Machine-learning estimates for known or invented materials.

1L TiS₃ in contact with Al(111) by ML-r2SCAN+rVV10 with HSE06 band edges (remark: this method failed a lab check) → electron injection barrier 0.16 eV
I4/mmm TiAl₃(001) on R3̄c Ga₂O₃(101̄1) by ML-r2SCAN+rVV10 with HSE06 band edges (remark: this method failed a lab check) → electron injection barrier 0.26 eV
hexagonal BaHf₃O₂₅Sn₃Ti₆ (No. 187) by ML-DFT (r2SCAN) → effective mass of holes 4.3 mₑ
amorphous Al86Si11Ba3 oxide by ML-r2SCAN with HSE06's shift (remark: a learned potential made the glass; this method failed a lab check) → estimated E_g (Tauc) 5.76 eV
(V,B)O_x-inserted amorphous SiO₂/HfO₂ (inserted cations: 75% V, 25% B) by ML-DFT (r2SCAN) (remark: a learned potential made the glass; this method failed a lab check; the HfO2 is largely crystalline) → gate threshold voltage shift -0.206 V
orthorhombic Al₄Ca₂Ga₃La₃ (No. 36), (110) facet by ML-DFT (PBEsol) → WF 3.08 eV
monoclinic Al₂O₅Si (No. 4) by ML-DFT (r2SCAN) → electron effective mass m* 0.48 mₑ
cubic Na₂Se (No. 225), F_Se defect, growth conditions most conducive to defect formation by ML-r2SCAN+rVV10 with HSE06 band edges (remark: further charges may be stable) → defect formation energy E^f for a mid-gap Fermi level 0.33 eV
cubic Mg₁₄RhSb₇Sr (No. 229), (110) facet by ML-DFT (r2SCAN) → DFT-r2SCAN adsorption energy of atomic hydrogen -0.52 eV
1L GaTe in contact with Zr(0001) by ML-r2SCAN+rVV10 with HSE06 band edges (remark: this method failed a lab check) → electron injection barrier 0.78 eV
Mg in the Cu matrix (T = 500 K) by ML-DFT (r2SCAN) → intergranular segregation free energy -0.47 eV
Pm-3m FeCo(110) on Ia-3 Lu2O3(100) by ML-r2SCAN+rVV10 with HSE06 band edges (remark: this method failed a lab check) → electron injection barrier 2.39 eV
monoclinic CCa₄GaN₅ (No. 14), (010) facet, from the bulk band edges by ML-hybrid DFT (HSE06) → ionisation energy 3.53 eV
trigonal BaNbO₆Sb (No. 163), W_Nb defect by ML-r2SCAN with HSE06 band edges (remark: further charges may be stable) → (0/−) acceptor level above the valence band 3.99 eV
orthorhombic GeIn₂O₆Sr (No. 36), (110) facet, from the bulk band edges by ML-hybrid DFT (HSE06) → ionisation energy 7.06 eV
trigonal Cs₂F₆Np (No. 164) by ML-DFT (r2SCAN) → electron effective mass m* 39 mₑ
Ir(111) coating on Ta₃N₅(110) by ML-r2SCAN+rVV10 with HSE06 band edges → electron injection barrier 0.78 eV
Al6IrO12 (R-3), (21-34) surface, from the bulk band edges by ML-DFT (r2SCAN) → ionisation energy 7.00 eV
amorphous Al62Si38 oxynitride with 17% N by an ML model of a learned potential → density 2.76 g cm⁻³
a-ZrO₂–largely disordered Hf₃Y interface, with 2 O/nm² at the interface by ML-DFT (r2SCAN) (remark: a learned potential made the glass) → rigid work of separation 4.77 J/m²
amorphous arsenic-selenium-sulfur (39 at.% As, 9 at.% Se and 52 at.% S) by ML-r2SCAN+D3 (remark: a learned potential made the glass) → energy of formation (E_form) -0.05 eV atom⁻¹
rhombohedral Cu₃SeTaTe₃ (No. 160), temp. 300 K by ML-r2SCAN+rVV10 → isotope-pure lattice thermal conductivity (LTC) 5.1 W/(m·K)
rhombohedral Li₂NpO₆Y (No. 148), (31̄2̄1) facet by ML-DFT (r2SCAN) → surface energy 0.88 J/m²
PtGe₂ in contact with Si(110), with segregated Te by ML-r2SCAN with HSE06 band edges (remark: this method failed a lab check) → electron injection barrier 0.46 eV